Machine-learning estimates for known or invented materials.

At the ML-HSE06+SOC level, the junction between In₀.₅Al₀.₁₂₅Ga₀.₃₇₅As and In₀.₃₁₂₅Al₀.₄₃₇₅Ga₀.₂₅As₀.₆₂₅P₀.₃₇₅, (001) orientation, at the in-plane lattice constant of InP (remark: this method failed a lab check) shows a VBO (In₀.₅Al₀.₁₂₅Ga₀.₃₇₅As − In₀.₃₁₂₅Al₀.₄₃₇₅Ga₀.₂₅As₀.₆₂₅P₀.₃₇₅) of 0.2 eV.